1. monoclinic yttrium molybdenum carbide YMoC<sub>3</sub> (P2<sub>1</sub>/m, #11), (10-1) slab: ML-DFT-r2SCAN E<sub>vac</sub> − E<sub>F</sub> 3.2 eV
2. orthorhombic hafnium zirconium silicide Hf<sub>2</sub>ZrSi<sub>3</sub> (Pnma, #62), (011) slab: ML-DFT-r2SCAN E<sub>vac</sub> − E<sub>F</sub> 3.8 eV
3. orthorhombic ordered Zr<sub>2</sub>Si<sub>0.5</sub>Ge<sub>0.5</sub>S (Cmc2<sub>1</sub>, #36), (100) slab: ML-r²SCAN+rVV10 E<sub>vac</sub> − E<sub>F</sub> 3.8 eV
4. cubic platinum arsenide Pt<sub>2</sub>As (Fm-3m, #225), (110) slab: ML-DFT-r2SCAN E<sub>vac</sub> − E<sub>F</sub> 5.0 eV
5. hexagonal intermetallic Ir<sub>2</sub>Ga (P-62m, #189), (30-32) slab: ML-DFT-r2SCAN E<sub>vac</sub> − E<sub>F</sub> 5.0 eV
6. hexagonal niobium indium carbide (Nb<sub>2</sub>InC) (P6<sub>3</sub>/mmc, #194), (10-10) slab: ML-DFT-r2SCAN E<sub>vac</sub> − E<sub>F</sub> 4.0 eV
7. V2MoCo9 (R3m), (11-20) surface: ML-DFT-r2SCAN E<sub>vac</sub> − E<sub>F</sub> 4.5 eV
8. orthorhombic intermetallic Ti<sub>4</sub>MnIr<sub>5</sub> (Pmmm, #47), (001) slab: ML-DFT-r2SCAN E<sub>vac</sub> − E<sub>F</sub> 4.3 eV